Machine-learning estimates, not calculations

| formula | symmetry | case | theory | remark | result |
|---|---|---|---|---|---|
| zinc-blende InP | - | Cl_P-S_P pair | ML-predicted HSE06 | shallow levels aren't counted | +3/+1 thermodynamic level (from VBM) 0.79 eV |
| rock-salt MgO | - | interstitial C beside a La atom occupying a Mg site | ML-predicted HSE06 | shallow levels aren't counted | +1/0 charge-state transition energy above the VBM 4.08 eV |
| monoclinic HfO2 | - | As on the Hf sublattice as a nearest neighbour of Ti at a site normally held by Hf | ML-HSE06 | shallow levels aren't counted | (+1/-1) level measured from the valence band maximum 3.29 eV |
| 4H-SiC | P63mc | Ba on the Si sublattice as a nearest neighbour of an extra C atom between lattice sites | ML-HSE06 | shallow levels aren't counted | energy of the 0/-1 transition above the valence band top 2.35 eV |
| C | Fd-3m | Al_C-Cd_C pair | surrogate HSE06 | - | binding energy (positive if they attract) (Al_C(-1) + Cd_C(+1) → Al_C–Cd_C(0)) 4.14 eV |
| zinc-blende GaAs | F-43m | Be on the Ga sublattice immediately neighbouring a single Mo atom replacing Ga | ML-predicted HSE06 | shallow levels aren't counted | +1/0 level relative to the VBM 0.44 eV |
| zircon-type HfSiO4 | - | Cu at an interstitial site and the O vacancy on neighbouring sites | ML-HSE06 | - | fixed-charge binding energy for v_O(-1) + Cu_i(-1) → v_O–Cu_i(-2) 2.47 eV |
| θ-Al2O3 | - | diffusing Cr interstitials in charge state +2 | ML-estimated r2SCAN | - | energy barrier for diffusion (excluding formation) 0.77 eV |